Estimated by a model fitted to DFT

Within ML-r²SCAN+rVV10, a P4/mmm FePt(001)/R-3m Sr3V2O8(0001) junction (remark: this method failed a lab check: work of separation) is found to have an ideal work of separation of 0.96 J/m^2.

Within ML-r²SCAN+rVV10, a Pn-3m Ag2O(110)/Pa-3 MgSe2(110) junction is found to have an ideal work of separation of 1.68 J/m^2.

a Pm-3m SmRh(111)/P-6m2 TaN(11-20) junction was studied in ML-r²SCAN+rVV10, where its ideal work of separation equals 3.65 J/m^2.

Within ML-r²SCAN+rVV10, TiSi-terminated Mn5Si3-type Ti5Si3(0001) covered by Tl(0001) (remark: this method has passed no lab check, and failed one on pairs that react) is found to have an ideal work of separation of 1.42 J/m^2.

a Pnnm FeAs2(101)/Pnma SrSnO3(010) junction was studied in ML-r²SCAN+rVV10, where its ideal work of separation equals 1.98 J/m^2.

P-4m2 CdZnTe2(001) [zincblende (100)] on P-4m2 InGaSb2(100) [zincblende (110)] was studied in ML-r²SCAN+rVV10, where its ideal work of separation equals 0.49 J/m^2.

a Pm-3m SrZrO3(110)/I-42d CdSnAs2(100) junction was studied in ML-r²SCAN+rVV10, where its ideal work of separation equals 0.63 J/m^2.

a R-3m RbErS2(10-14)/Pnma Rb2ZnCl4(010) junction was studied in ML-r²SCAN+rVV10, where its ideal work of separation equals 0.43 J/m^2.

Within ML-r²SCAN+rVV10, a Cmmm Ta5B6(111)/P6/mmm ScB2(10-11) junction is found to have an ideal work of separation of 3.94 J/m^2.

a P42/n Nb3Si(110)/Pm-3n W(100) junction was studied in ML-r²SCAN+rVV10, where its ideal work of separation equals 5.65 J/m^2.

Pm-3m FeCo(110) on Cmcm Sr3Sn2O7(100) was studied in ML-r²SCAN+rVV10 (remark: this method failed a lab check: work of separation), where its ideal work of separation equals 0.74 J/m^2.

Within ML-r²SCAN+rVV10, a P63/mmc Mg(10-11)/Pm-3m MgAu(100) junction is found to have an ideal work of separation of 2.36 J/m^2.

P6/mmm FeSn(20-21) on P63/mmc Ti(10-11) was studied in ML-r²SCAN+rVV10, where its ideal work of separation equals 3.48 J/m^2.

Within ML-r²SCAN+rVV10, an Im-3m W(110)/P42/mnm MgH2(100) junction (remark: this method failed a lab check: work of separation) is found to have an ideal work of separation of 2.42 J/m^2.

a R-3m KSmS2(10-14)/Pnma LaYO3(001) junction was studied in ML-r²SCAN+rVV10, where its ideal work of separation equals 0.94 J/m^2.

Within ML-r²SCAN+rVV10, a Fd-3m LuRh2(111)/P63mc BeO(0001)A junction (remark: this method failed a lab check: work of separation) is found to have an ideal work of separation of 3.19 J/m^2.

Within ML-r²SCAN+rVV10, an I-4 ZnIn2Te4(001)/I-42d AgGaSe2(101) junction is found to have an ideal work of separation of 0.58 J/m^2.

Within ML-r²SCAN+rVV10, Pm-3m Ti3AlC(100) on P-43m Cu3TaSe4(100) (remark: this method failed a lab check: work of separation) is found to have an ideal work of separation of 1.52 J/m^2.

Within ML-r²SCAN+rVV10, P63/mmc Ti2InN(0001) on P4/nmm LaOF(101) (remark: this method failed a lab check: work of separation) is found to have an ideal work of separation of 1.58 J/m^2.

a Pm-3m NbO(100)/Fm-3m Ba2MgWO6(100) junction was studied in ML-r²SCAN+rVV10 (remark: this method failed a lab check: work of separation), where its ideal work of separation equals 4.13 J/m^2.

Within ML-r²SCAN+rVV10, a R-3c NaNO3(10-14)/I4/mmm Ba4Sb2O(001) junction is found to have an ideal work of separation of 0.48 J/m^2.

Within ML-r²SCAN+rVV10, an I4/mcm W5Si3(101)/P63/mmc Er(10-10) junction is found to have an ideal work of separation of 3.69 J/m^2.

a Pnma ZrPtGe(100)/F-43m ZnSe(110) junction was studied in ML-r²SCAN+rVV10 (remark: this method failed a lab check: work of separation), where its ideal work of separation equals 2.04 J/m^2.

Within ML-r²SCAN+rVV10, a R-3m LiPb(11-20)/P4mm PbTiO3(100) junction (remark: this method failed a lab check: work of separation) is found to have an ideal work of separation of 1.33 J/m^2.

Within ML-r²SCAN+rVV10, a Fm-3m YP(100)/Pm-3m NbRh3(100) junction is found to have an ideal work of separation of 3.6 J/m^2.

Fm-3m ErAs(100) on Pnma SrNbO3(010) was studied in ML-r²SCAN+rVV10, where its ideal work of separation equals 2.21 J/m^2.

Within ML-r²SCAN+rVV10, a R-3m PdCoO2(01-12)/I-42d AgInS2(110) junction (remark: this method failed a lab check: work of separation) is found to have an ideal work of separation of 0.8 J/m^2.

a Pm-3n V3Si(111)/P63/mmc TaS2(0001) junction was studied in ML-r²SCAN+rVV10, where its ideal work of separation equals 2.92 J/m^2.

an I4/mmm NbGa3(101)/Fm-3m Au(110) junction was studied in ML-r²SCAN+rVV10, where its ideal work of separation equals 2.66 J/m^2.

Within ML-r²SCAN+rVV10, a F-43m Li2AgSb(110)/P-4m2 CdZnTe2(100) [zincblende (110)] junction is found to have an ideal work of separation of 0.96 J/m^2.

Within ML-r²SCAN+rVV10, a Pbcn Mo2C(101)/P-3m1 PtTe2(0001) junction is found to have an ideal work of separation of 2.09 J/m^2.

Within ML-r²SCAN+rVV10, a Pm-3m YbIn(110)/Cmcm ZrSi(111) junction is found to have an ideal work of separation of 1.96 J/m^2.